Estimated by a model fitted to DFT

| compound | symmetry | system | functional | remark | result |
|---|---|---|---|---|---|
| InGaZnO4 | P2/m | nearest-neighbour configuration of the Mg_Zn substitutional defect and a single Mn atom replacing Zn, an ordered alloy | ML-estimated HSE06 | shallow levels aren't counted | transition level for +1/0 relative to the VBM 1.19 eV |
| rutile TiO2 | - | +2 state of diffusing Fe interstitials | ML-r2SCAN | - | hopping barrier for long-range diffusion 0.95 eV |
| germanium | - | one Al atom in place of a host Ge atom in the first coordination shell of Be at a site normally held by Ge | surrogate HSE06 | - | neutral binding energy -0.23 eV |
| diamond cubic Si | Fd-3m | Cu at an interstitial site in the first coordination shell of one Mn atom in an interstitial position | ML-estimated HSE06 | - | binding energy when E_F lies at the conduction band's bottom 0.87 eV |